Machine-learning estimates, not calculations

Compound & Method & Remark & Work of separation [J/m²] \\
\hline
Gd$_3$NbO$_7$ (010) on top of HfO$_2$ (010) (Pbca) & ML-estimated r²SCAN+rVV10 & - & 2.2 \\
NaF (100) on top of MgSc$_2$S$_4$ (100) & ML-estimated r²SCAN+rVV10 & - & 0.3 \\
Pnma CaSnO3(010) on F-43m AlP(100) & ML-estimated r²SCAN+rVV10 & - & 2.4 \\
W (110)–La$_2$SiO$_5$ (100) interface & ML-estimated r²SCAN+rVV10 & this method failed a lab check: a work of adhesion's change between two substrates & 1.4 \\